| Formula | Space group | System | Theory | Remark | Result |
|---|---|---|---|---|---|
| Ba2MoO5 | No. 108 | - | ML-DD-RSH-CAM with spin-orbit coupling | - | predicted bandgap 5.78 eV |
| SrRu4P2 | No. 166 | - | ML-r2SCAN | - | unscreened plasma frequency 3.80 eV |
| CaMg4S5 | No. 12 | - | ML-evGW0 | - | predicted bandgap 4.99 eV |
| InTaO | No. 166 | In–O exchange defect, charge: 0 | ML-r2SCAN | - | antisite pair formation energy (nearby sites) 4.27 eV |
| Tl2SCl6 | I4/m | - | ML-HSEsol | - | high-frequency relative permittivity 4.33 |
| amorphous TeTiGeAlOx (Te:Ti:Ge:Al = 69:22:5:4) | - | - | ML-r²SCAN+rVV10 | a learned potential made the glass | gravimetric density 5.09 g/cm^3 |
| film of ScGa3 on In2AsP(001) | - | - | ML-r²SCAN with HSE06 band edges | this method failed a lab check | n-type Schottky barrier height -0.25 eV |
| NaLuS2(10-14) [R-3m]/KLaO2(0001) [R-3m] interface | - | - | ML-r²SCAN+rVV10 | this method failed a lab check | work per unit area to separate the interface into two free surfaces 0.21 J/m² |
| single-layer MoS2 supported on W(100) | - | - | ML-r²SCAN+rVV10 with HSE06 band edges | this method failed a lab check | n-type Schottky barrier height 0.82 eV |
| Ca5LaS6 | C2/m | - | ML-HSE06 | without LO-TO splitting | top zone-centre optical mode 294 cm-1 |
| Ta3V6C2N4(110) surface | No. 58 | - | ML-r2SCAN | - | γ_surf 2.63 J/m² |
| InMnO4(11-1) surface | No. 14 | - | ML-r2SCAN | - | E_vac − E_VBM 6.99 eV |
| Yb8YTl7Fe8 | No. 62 | - | ML-r2SCAN | - | formation energy -0.13 eV/atom |
| Nb2TeCl3(20-1) surface | No. 12 | - | ML-r²SCAN+D4 | - | γ_surf 0.13 J/m² |
| K2Ge2Te3 | No. 166 | - | ML-r²SCAN+rVV10 | - | static k value 60.5 |
| Zn2Ge4Te5Se | No. 115 | - | ML-HSE06 | - | predicted bandgap 0.86 eV |
| PdPtSe2 | I4/mmm | - | ML-r2SCAN | - | bulk resistivity at room temperature 39.8 μΩ cm |
| junction between PbTi0.25Ge0.75O3 and SrTiO3 (substrate: NaNbO3(001)) | - | - | an ML model of a dielectric-dependent hybrid with spin–orbit coupling | this method failed a lab check | VBM of PbTi0.25Ge0.75O3 relative to SrTiO3 0.72 eV |
| CuMoSBr | P3m1 | - | ML-r²SCAN, quasi-harmonic to first order | - | mean linear thermal expansion coefficient at room temperature from r2SCAN 13.9 ×10⁻⁶ K⁻¹ |
| amorphous lanthanum indium aluminum oxide (In/(La+In+Al) = 0.35, Al/(La+In+Al) = 0.3) | - | - | ML-r²SCAN+rVV10 | a learned potential made the glass | gravimetric density 5.67 g/cm^3 |
| GaS3 | No. 115 | V_Ga^0, gallium-rich environment | ML-r2SCAN | - | formation energy 3.08 eV |
| PbTiO3/PbZr0.25Ge0.75O3 on BaTiO3(001) | - | - | an ML model of a dielectric-dependent hybrid with spin–orbit coupling | this method failed a lab check | VBM of PbTiO3 relative to PbZr0.25Ge0.75O3 0.32 eV |
| MgRuGeH | No. 129 | - | ML-r2SCAN | - | incompressibility 103 GPa |
| YScTe3 | No. 10 | Mg_Y | ML-HSE06 | further charges may be stable | E(0/1-) - E_VBM 0.00 eV |